compound; symmetry; method; plasma frequency [eV]
CoNiCu2; R3m; ML-r2SCAN; 6.6
orthorhombic ordered Ta₃Ga₀.₇₅Al₀.₂₅; Pmmm, No. 47; ML-r2SCAN; 3.7
orthorhombic Sr₂Fe₅Sn₃ intermetallic; Ibam, No. 72; ML-r2SCAN; 1.9
orthorhombic MoIr₂Si₃ (molybdenum iridium silicide); Pmc2₁, No. 26; ML-r2SCAN; 3.4
Sc8MnZnFe; C2/m; ML-r2SCAN; 1.5
monoclinic Ca₂Zn₁₇IrPd₃ intermetallic; C2/c, No. 15; ML-r2SCAN; 4.0
tetragonal LuSc₃Nb₂Au₂ intermetallic; P4/mmm, No. 123; ML-r2SCAN; 3.8
monoclinic VNi₆Al₃ intermetallic; P2₁/m, No. 11; ML-r2SCAN; 2.4
monoclinic K₂Ba₄SrLaNi₄Pd₄; P2₁/m, No. 11; ML-r2SCAN; 1.8
tetragonal CuNi₂AsC; P4/mmm, No. 123; ML-r2SCAN; 4.9
hexagonal ordered V₃W₀.₅Mo₀.₅; P6₂22, No. 180; ML-r2SCAN; 4.7
tetragonal Zr₆FeHf intermetallic; I4/mmm, No. 139; ML-r2SCAN; 3.6